Machine-learning estimates, not calculations

The C_O-W_Hf complex in polar orthorhombic HfO2 was studied in ML-estimated HSE06, where its binding energy (positive if they attract) (C_O(-2) + W_Hf(-4) → C_O–W_Hf(-6)) equals -0.6 eV.